Ir2Si(100) (Pnma)/CaO2H2(0001) (P-3m1) contact
functional: ML-r²SCAN+rVV10 with HSE06 band edges
remark: this method failed a lab check
electron barrier: 2.5 eV

TiRu(100) (Pm-3m)/MoSe2(0001) (P6_3/mmc) contact
functional: ML-r²SCAN+rVV10 with HSE06 band edges
remark: this method failed a lab check
electron barrier: 0.6 eV

Bi4Se3(0001) (R-3m)/ZnGeP2(101) (I-42d) contact
functional: ML-r²SCAN+rVV10 with HSE06 band edges
remark: this method failed a lab check
electron barrier: 1.2 eV

Co2FeAl(111) (Fm-3m)/ZnS(110) (F-43m) contact
functional: ML-r²SCAN+rVV10 with HSE06 band edges
remark: this method failed a lab check
electron barrier: 1.3 eV

Ta(100) (Im-3m)/SnO2(100) (P4_2/mnm) contact
functional: ML-r²SCAN+rVV10 with HSE06 band edges
remark: this method failed a lab check
electron barrier: -0.6 eV

Al(110) (Fm-3m)/Ag5SbS4(010) (Cmc2_1) contact
functional: ML-r²SCAN+rVV10 with HSE06 band edges
remark: this method failed a lab check
electron barrier: 0.6 eV

Ti3AlN(110) (Pm-3m)/InTaO4(010) (P2/c) contact
functional: ML-r²SCAN+rVV10 with HSE06 band edges
remark: this method failed a lab check
electron barrier: 1.0 eV

ZrRu(110) (Pm-3m)/BaSnF6(11-20) (R-3) contact
functional: ML-r²SCAN+rVV10 with HSE06 band edges
remark: this method failed a lab check
electron barrier: 0.6 eV

TiSi(110) (Pnma)/BN(110) (F-43m) contact
functional: ML-r²SCAN+rVV10 with HSE06 band edges
remark: this method failed a lab check
electron barrier: 3.0 eV

TaN(10-10) (P-6m2)/MoSe2(0001) (P6_3/mmc) contact
functional: ML-r²SCAN+rVV10 with HSE06 band edges
remark: this method failed a lab check
electron barrier: 1.2 eV

HoHg(110) (Pm-3m)/Si2N2O(110) (Cmc2_1) contact
functional: ML-r²SCAN+rVV10 with HSE06 band edges
remark: this method failed a lab check; 4f levels left out
electron barrier: 3.3 eV

P63/mmc Ru(10-11) on C2/m AlWO4(20-1)
functional: ML-r²SCAN+rVV10 with HSE06 band edges
remark: this method failed a lab check
electron barrier: 0.4 eV

Ti2InN(10-10) (P6_3/mmc)/CaF2(111) (Fm-3m) contact
functional: ML-r²SCAN+rVV10 with HSE06 band edges
remark: this method failed a lab check
electron barrier: 2.4 eV

ThP(100) (Fm-3m)/SrSi6N8(100) (Imm2) contact
functional: ML-r²SCAN+rVV10 with HSE06 band edges
remark: this method failed a lab check
electron barrier: 1.6 eV

Mo3Ga(100) (Pm-3n)/Ba2SnO4(001) (I4/mmm) contact
functional: ML-r²SCAN+rVV10 with HSE06 band edges
remark: this method failed a lab check
electron barrier: 0.6 eV

P63/mmc Mo2GaC(0001) on P63/mmc MoTe2(0001)
functional: ML-r²SCAN+rVV10 with HSE06 band edges
remark: this method failed a lab check
electron barrier: 0.4 eV